Machine-learning estimates, not calculations

We ran estimated HSE06 on Cl occupying one N site and substitutional Cl on the N site on neighbouring sites in wurtzite AlN (P63mc) and found that its binding energy (positive if they attract) (Cl_N(+2) + Cl_N(+2) → Cl_N–Cl_N(+4)) is -1.63 eV.
We ran ML-estimated HSE06 on Pd on C's site next to Pt on C's site in 4H-SiC (remark: shallow levels aren't counted) and found that its E_C − ε(0/-1) is 1.1 eV.
We ran surrogate HSE06 on Be on Al's site next to Zr on Al's site in alpha-Al2O3 (R-3c) (remark: shallow levels aren't counted) and found that its transition level above valence band (-1/-2) is 7.78 eV.
We ran surrogate HSE06 on In at a site normally held by Hf directly beside Ag occupying one Hf site in m-HfO2 (remark: shallow levels aren't counted) and found that its E(+1/0) − E_VBM is 0.35 eV.
When one Sb atom in place of a host Zr atom with one N atom in place of a host O atom as its nearest neighbour in monoclinic ZrO2 (P21/c) is calculated with ML-HSE06 (remark: shallow levels aren't counted), the thermodynamic +4/+3 level above the valence band is 1.33 eV.
We ran ML-estimated HSE06 on lanthanum in place of one germanium atom paired with a S_O substitution in rutile GeO2 (P42/mnm) (remark: shallow levels aren't counted) and found that its +5/+3 charge-state transition energy above the VBM is 0.56 eV.
We ran ML-estimated HSE06 on As in place of one Ga atom next to Ge substituting for Ga in zinc-blende GaAs (remark: shallow levels aren't counted) and found that its +3/+2 ionization level above the VBM is 0.17 eV.
When Co(i) in the +2 charge state in AlAs (F-43m) (zinc-blende) is calculated with ML-r2SCAN, the kinetic barrier to long-range diffusion is 0.65 eV.
When the nearest-neighbour pair of Li at an interstitial site and a single Cu atom replacing W in bulk 2H-WS2 is calculated with ML-HSE06, the binding energy (positive if they attract) (Fermi level at mid-gap) is 1.22 eV.
When a N_O substitution next to a missing zirconium atom in Hf0.5Zr0.5O2 in hafnia's polar orthorhombic form, with Hf and Zr in alternate (001) planes is calculated with ML-HSE06 (remark: shallow levels aren't counted), the +1/0 level relative to the VBM is 2.3 eV.
We ran estimated HSE06 on Fe on C's site next to interstitial Cl in diamond (remark: shallow levels aren't counted) and found that its transition level above valence band (-1/-2) is 5.16 eV.
When the O interstitial as a nearest neighbour of an interstitial Na atom in β-Si3N4 is calculated with surrogate HSE06, the binding energy with pair and constituents neutral is 4.04 eV.
When Be at a site normally held by In adjacent to La substituting for In in bixbyite In2O3 is calculated with ML-estimated HSE06, the energy released by the reaction Be_In(0) + La_In(0) → Be_In–La_In(0) is 0.58 eV.
When the Mg_In-Sc_Zn complex in crystalline InGaZnO4, with Ga and Zn ordered in rows is calculated with surrogate HSE06, the association energy for Mg_In(-1) + Sc_Zn(+1) → Mg_In–Sc_Zn(0) is 0.38 eV.
When substitutional Mg on the Si site and a single Si vacancy on neighbouring sites in alpha-quartz SiO2 is calculated with estimated HSE06, the binding energy (positive if they attract) (Mg_Si(+1) + v_Si(0) → Mg_Si–v_Si(+1)) is 3.46 eV.
When Zr_int with charge +2 in GaN (P63mc) (wurtzite) is calculated with ML-r2SCAN, the long-range migration barrier is 1.9 eV.
When a vacancy of Si next to interstitial Co in silicon is calculated with ML-estimated HSE06, the complex binding energy with E_F at the conduction band's bottom is 2.01 eV.
When Lu atom at an interstitial site carrying total charge +3 in BAs (F-43m) (zinc-blende) is calculated with ML-predicted HSE06, the migration barrier is 2.4 eV.
We ran surrogate HSE06 on Sb on Sn's site next to Ti on Sn's site in rutile SnO2 (P42/mnm) and found that its energy released by the reaction Sb_Sn(+1) + Ti_Sn(+1) → Sb_Sn–Ti_Sn(+2) is -0.19 eV.